ML estimates for materials that may not exist.

ML-HSE06 with spin–orbit coupling run on AlAs/In0.125Ga0.875As0.5625P0.4375 on GaAs(110) (remark: this method failed a lab check) finished: CBO (In0.125Ga0.875As0.5625P0.4375 relative to AlAs) = 0.0 eV
ML-r2SCAN run on tetragonal ordered Sr0.2Ca0.8Au (space group P4/mmm, no. 123) finished: plasma energy = 5.8 eV
ML-r²SCAN+rVV10 run on monoclinic Sn2Ag3Te4 (space group C2/c, no. 15) finished: ΔE_f = -0.1 eV atom⁻¹
ML-r2SCAN run on cubic ScYF6 (space group Fm-3m, no. 225) finished: hole effective mass = 5 m_0
an ML model of a learned potential run on As18S61Sb21 glass finished: mass density (ρ) = 3.5 g/cm^3
ML-r²SCAN+rVV10 run on hexagonal Ga5Sc5Ba16P10F2 (space group P-6m2, no. 187), (0001) face finished: workfunction = 2.3 eV
ML-r2SCAN run on Li6V2O7 (space group P-1), (010) surface finished: energy of fluorine adsorption with the regularized-restored SCAN (r²SCAN) functional = -1.4 eV
ML-r2SCAN run on cubic AlRh4Mo (space group F-43m, no. 216) finished: plasma energy = 4.2 eV
ML-HSE06+D3 run on Mg2Bi2S5 (space group P-3m1), neutral S vacancy, S-rich finished: defect formation energy = 1.9 eV
ML-r2SCAN run on Sr2MgIn3Sn4 (space group P-4m2) finished: intrinsic resistivity at 300 K = 32 micro-ohm cm
ML-r²SCAN+rVV10 with HSE06 band edges run on orthorhombic BiInO3(100)/hexagonal WS2(0001) heterojunction finished: VBO (BiInO3 relative to WS2) = -1.4 eV
ML-r²SCAN+rVV10 run on orthorhombic ZnBaK2P2 (space group Pmc21, no. 26) finished: predicted E_g = 0.7 eV
ML-r2SCAN run on cubic ordered Sc3AlSe1.5S4.5 (space group Ia-3, no. 206) finished: r2SCAN-calculated ε_inf = 6.9
ML-r²SCAN+rVV10 run on Si0.34C0.08N0.58 glass (mass density 3.084 g cm⁻³) (remark: a learned potential made the glass) finished: Young's modulus = 283 GPa
ML-r2SCAN run on cubic InIr (space group Pm-3m, no. 221), indium–iridium anti-site defect pair, charge: 0 finished: E_f (close antisite pair) = 2.4 eV
ML-r2SCAN run on orthorhombic AgAsF7 (space group Pnma, no. 62), (011) face, from the bulk band edges finished: IP = 9.6 eV